Machine-learning estimates, not calculations

AlPO4(0001) deposited on BiTaO4(010)
functional: estimated r2SCAN+rVV10
separation work: 0.3 J/m²

Nb3Au(100) deposited on SrO(100)
functional: estimated r2SCAN+rVV10
remark: this method failed a lab check: work of separation
separation work: 1.9 J/m²